Output of a DFT surrogate for real and hypothetical materials

With ML-DFT-r2SCAN, we obtain for Zr5Ru2B8 (Immm) a lead of parallel spins over the best other order of -2 meV per magnetic atom.
With ML-r2SCAN+rVV10 shifted to the HSE06 gap, we obtain for C₁₆H₁₂CdN₂O₈ (P2/c, monoclinic) a Abbe number of 17.8.
Calculations on Cs₂YbAg₄Te₂Cl₈ (Fm-3m, cubic) with ML-r2SCAN+rVV10 yield a states at Fermi level with spin-orbit coupling of 0.507 per eV per atom.
With ML-r2SCAN+U shifted to the HSE06 gap, we obtain for MgFeO2 (P21/c) a refractive index at 589 nm (along c) of 1.98.
With ML-DFT-HSE06, we obtain for Ca2NbMoO6 (C2/m) a reflectance below the gap of 0.161.
Calculations on CuLa2Ga5 (P-3) with ML-DFT-r2SCAN yield a resistivity times mean free path of 25.1 ×10⁻¹⁶ Ω m².
Calculations on C₁₈H₂₈F₆O₆Al (P-1, triclinic) with ML-r2SCAN with spin–orbit coupling yield a r2SCAN gap with the coupling of 3.19 eV.
Calculations on Sr₂Pt₅Si₄ (Fmmm, orthorhombic) with ML-DFT-r2SCAN yield a states at Fermi level with spin-orbit coupling of 0.482 per eV per atom.
With ML-DFT-r2SCAN, we obtain for La4AgAl (P21/m) a states at Fermi level with spin-orbit coupling of 1.02 per eV per atom.
Calculations on HgSiAgO₆ (P4₂nm, tetragonal) with ML-DFT-r2SCAN yield a zero point energy of 72.1 meV/atom.
With ML-DFT-r2SCAN, we obtain for Sc₈N₃OCd₃ (R-3m, rhombohedral) (remark: probably metallic, and in good metals electrons carry most of the heat) a minimum lattice thermal conductivity of 1.13 W/(m K).
With ML-r2SCAN shifted to the HSE06 gap, we obtain for Rb₂TeHf₂S₆ (C2/m, monoclinic) a refractive index at 589 nm of 2.92.
With ML-DFT-r2SCAN, we obtain for HgSnF₆ (R-3, rhombohedral) a distance to the next valence band of 0.007 eV.
With ML-DFT-r2SCAN, we obtain for TmNi3B2 (P6/mmm) a mean sound speed of 3.77 km/s.
With ML-DFT-r2SCAN, we obtain for Sc5TiIn2 (Amm2) a Poisson ratio of 0.241.
With ML-r2SCAN+rVV10, we obtain for RbK₅O₃ (C2/m, monoclinic) a density of 2.62 g/cm³.